crystal & symmetry & functional & estimated band gap [eV] \\
\hline
CsIrZnH6 & P-4 & ML-DFT-HSE06 & 4.22 \\